Machine-learning estimates, not calculations

With ML-HSE06, we obtain for Br_i carrying total charge -1 in α-quartz SiO2 an energy barrier for diffusion (excluding formation) of 0.22 eV. With estimated HSE06, we obtain for the +3 state of As_i in WS2 (bulk 2H) a migration barrier of 1.37 eV.